Estimates for ideal, clean interfaces

surrogate r2SCAN+rVV10 run on TaN (11-20) (P-6m2) grown on Pb (110) (Fm-3m) finished: work of separation W_sep = 2.1 J/m2
surrogate r2SCAN+rVV10 run on P63/mmc V2GaC(0001) on P4/mmm NbRu(110) finished: work of separation W_sep = 5.33 J/m2
surrogate r2SCAN+rVV10 run on Cu3Au (100) (Pm-3m) grown on UO3 (100) (Pm-3m) (remark: this method failed a lab check: work of separation) finished: work of separation W_sep = 1.45 J/m2
surrogate r2SCAN+rVV10 run on Pm-3n Mo3Ga(110) on I41/a SrZnF4(112) (remark: this method failed a lab check: work of separation) finished: work of separation W_sep = 1.57 J/m2